Estimated by a model fitted to DFT

We ran ML-predicted HSE06 on a nearest-neighbor pair of iron on the hafnium site and arsenic in place of one oxygen atom in monoclinic HfO2 (P21/c) and found that its binding energy of the complex formed via As_O(+5) + Fe_Hf(0) → As_O–Fe_Hf(+5) is 2.23 eV. When interstitial Fe next to interstitial Fe in alpha-Al2O3 (R-3c) is calculated with estimated HSE06, the neutral complex dissociation energy is 0.66 eV. We ran surrogate HSE06 on a N_i interstitial next to interstitial sodium in wurtzite AlN (remark: shallow levels aren't counted) and found that its location of ε(0/-2) above the valence band edge is 4.42 eV. We ran ML-HSE06 on Bi at a site normally held by Si adjacent to one Cr atom in an interstitial position in 4H-SiC and found that its energy lowering upon pairing, Bi_Si(-1) + Cr_i(+1) → Bi_Si–Cr_i(0) is 1.14 eV.